ML-r2SCAN+rVV10 gives HfMo2 (100) on BaMoO4 (001) (remark: this method failed a lab check) an interface separation energy of 2.33 J m⁻².

ML-r2SCAN+rVV10 predicts that monoclinic RbSrZnCl5 (space group C2/c) (remark: without LO-TO splitting) has a highest optical phonon frequency at Γ of 303 cm⁻¹.

ML-r2SCAN meta-GGA predicts that Ba2Cu6GaAl (space group R-3m) has a rigidity modulus of 21.9 GPa.

ML-r2SCAN meta-GGA gives monoclinic LiHf2MgC2O8 (space group P2_1) a static dielectric constant κ of 11.2.